Machine-learning estimates, not calculations

film of I4/mmm MoSi₂(101) on P6̄m2 GaSe(0001) / ML-r2SCAN+rVV10 (remark: this method failed a lab check: work of separation) / work of interfacial separation: 0.33 J/m^2
interface between K(110) and Y-ended aluminium diboride-structured YB₂(0001) / ML-r2SCAN+rVV10 (remark: this method has passed no lab check, and failed one on pairs that react) / work of separation (WoS): 0.58 J/m^2
Pm-3m VTc(100) on I4/mcm W5Si3(100) / ML-r2SCAN+rVV10 / work of interfacial separation: 3.95 J/m^2
film of P4₂/mnm SnO₂(101) on P4₂/m La₂Pd₂O₅(110) / ML-r2SCAN+rVV10 / work of interfacial separation: 1.91 J/m^2
CuPd(110) on Sn-ended CaSnO3(010) (orthorhombic perovskite structure) / ML-r2SCAN+rVV10 (remark: this method failed a lab check: a work of adhesion's change between two substrates) / work of separation (WoS): 1.74 J/m^2
film of Pm3̄m CoGa(110) on Fm3̄m RbCl(100) / ML-r2SCAN+rVV10 (remark: this method failed a lab check: work of separation) / work of interfacial separation: 0.3 J/m^2
film of P6/mmm AlB₂(101̄1) on Pnma GeS(100) / ML-r2SCAN+rVV10 (remark: this method failed a lab check: work of separation) / work of interfacial separation: 0.64 J/m^2
film of P6/mmm HfB₂(0001) on R3̄m Bi₂Te₂S(0001) / ML-r2SCAN+rVV10 (remark: this method failed a lab check: work of separation) / work of interfacial separation: 2.19 J/m^2
film of Pnnm CrB₄(001) on Fm3̄m Pt(111) / ML-r2SCAN+rVV10 / work of interfacial separation: 4.61 J/m^2
film of P6₃/mmc Zr₂InN(101̄0) on P6/mmm ScB₂(101̄1) / ML-r2SCAN+rVV10 / work of interfacial separation: 1.72 J/m^2
film of Pnma Pt₂Ge₃(100) on 4H SiC(101̄0) / ML-r2SCAN+rVV10 (remark: this method failed a lab check: work of separation) / work of interfacial separation: 2.91 J/m^2
film of Fd3̄m ScNi₂(111) on F4̄3m TiCoSb(100) / ML-r2SCAN+rVV10 (remark: this method failed a lab check: work of separation) / work of interfacial separation: 2.94 J/m^2
film of C2/m CoGe(110) on P6₃/mmc PdTe(101̄0) / ML-r2SCAN+rVV10 / work of interfacial separation: 1.89 J/m^2
interface between Rh(001) and fluorite-structured NiSi₂(111) / ML-r2SCAN+rVV10 (remark: this method has passed no lab check, and failed one on pairs that react) / work of separation (WoS): 4.68 J/m^2
film of I4₁/amd WB(001) on Fm3̄m LiF(100) / ML-r2SCAN+rVV10 (remark: this method failed a lab check: work of separation) / work of interfacial separation: 0.26 J/m^2
R-3m Pt2Te3(0001) on Fm-3m ZrC(100) / ML-r2SCAN+rVV10 / work of interfacial separation: 0.82 J/m^2
film of Fm3̄m LaH₂(111) on Pm3̄m BaMoO₃(100) / ML-r2SCAN+rVV10 / work of interfacial separation: 2.02 J/m^2
Fd-3m TiW(100) [bcc (100)] on I4/mmm Mn2Au(103) / ML-r2SCAN+rVV10 / work of interfacial separation: 3.35 J/m^2
film of R3̄m Ti₅Al₂C₃(0001) on Fm3̄m Al(100) / ML-r2SCAN+rVV10 / work of interfacial separation: 3.91 J/m^2
film of P3̄m1 Ni₂In₃(011̄1) on Cmcm Hf₃AlN(010) / ML-r2SCAN+rVV10 / work of interfacial separation: 3.3 J/m^2
Fm-3m YP(100) on Pm-3m VIr3(100) / ML-r2SCAN+rVV10 / work of interfacial separation: 3.22 J/m^2
film of Cmcm ZrSi₂(021) on P6₃/mmc Lu(101̄0) / ML-r2SCAN+rVV10 / work of interfacial separation: 3.47 J/m^2
interface between RuAl(110) and B-ended CuAl2-structured W₂B(001) / ML-r2SCAN+rVV10 (remark: this method has passed no lab check, and failed one on pairs that react) / work of separation (WoS): 4.36 J/m^2
film of Cmcm ZrSi₂(021) on R3̄m Ca₂PI(101̄4) / ML-r2SCAN+rVV10 (remark: this method failed a lab check: work of separation) / work of interfacial separation: 0.76 J/m^2
film of Fm3̄m LuN(100) on P4₃2₁2 Y₂Ge₂O₇(001) / ML-r2SCAN+rVV10 / work of interfacial separation: 1.51 J/m^2
film of Immm Ti₃B₄(001) on I4₁/amd ScVO₄(100) / ML-r2SCAN+rVV10 (remark: this method failed a lab check: work of separation) / work of interfacial separation: 2.25 J/m^2
film of Fm3̄m CaO(100) on P4/mmm K₂PdCl₄(001) / ML-r2SCAN+rVV10 / work of interfacial separation: 0.4 J/m^2
P-3m1 PtTe2(0001) on P213 OsSi(100) / ML-r2SCAN+rVV10 (remark: this method failed a lab check: work of separation) / work of interfacial separation: 1.71 J/m^2
film of Pnma Co₂Si(101) on Fm3̄m LiI(110) / ML-r2SCAN+rVV10 (remark: this method failed a lab check: work of separation) / work of interfacial separation: 0.91 J/m^2
Ce(111) on Al2O3(100) (β-gallia structure) / ML-r2SCAN+rVV10 (remark: this method failed a lab check: a work of adhesion's change between two substrates) / work of separation (WoS): 1.03 J/m^2
interface between Cu₃Au(111) and Al₂O₃(0001) (corundum type) / ML-r2SCAN+rVV10 (remark: this method failed a lab check: a work of adhesion's change between two substrates) / work of separation (WoS): 1.29 J/m^2
film of I4/mmm VNi₃(101) on Fm3̄m Mg₂Ge(110) / ML-r2SCAN+rVV10 (remark: this method failed a lab check: work of separation) / work of interfacial separation: 3.17 J/m^2